Formula & Theory & Remark & Unrelaxed W$_{sep}$ [J/m²] \\
\hline
crystalline Mo$_3$ScC$_4$ gate on amorphous hafnium oxide, interfacial oxygen 7 nm⁻² & ML-DFT-r2SCAN & a learned potential made the glass & 3.09 \\
AlSi$_3$ gate on amorphous zirconia & ML-DFT-r2SCAN & a learned potential made the glass & 2.39 \\
crystalline TaYN$_2$ gate on amorphous hafnium oxide & ML-DFT-r2SCAN & a learned potential made the glass & 2.09 \\
crystalline W$_3$TaN$_4$ gate on amorphous silica & ML-DFT-r2SCAN & a learned potential made the glass & 0.57 \\
largely disordered Zr$_3$Ir gate on amorphous alumina & ML-DFT-r2SCAN & a learned potential made the glass & 3.90 \\
crystalline AuRu gate on amorphous hafnium oxide, interfacial oxygen 2 nm⁻² & ML-DFT-r2SCAN & a learned potential made the glass & 1.74 \\
Pt$_3$Re gate on amorphous zirconia & ML-DFT-r2SCAN & a learned potential made the glass & 1.72 \\
crystalline molybdenum monocarbide gate on amorphous silica & ML-DFT-r2SCAN & a learned potential made the glass & 0.72 \\
crystalline AlW gate on amorphous zirconia, interfacial oxygen 4.5 nm⁻² & ML-DFT-r2SCAN & a learned potential made the glass & 3.45 \\
crystalline Hf$_3$IrC$_4$ gate on amorphous zirconia & ML-DFT-r2SCAN & a learned potential made the glass & 2.28 \\
crystalline Os3HfN4 on amorphous HfO2 & ML-DFT-r2SCAN & a learned potential made the glass & 1.71 \\
crystalline Sc$_3$Hf gate on amorphous hafnium silicate, interfacial oxygen 4.5 nm⁻² & ML-DFT-r2SCAN & a learned potential made the glass & 2.90 \\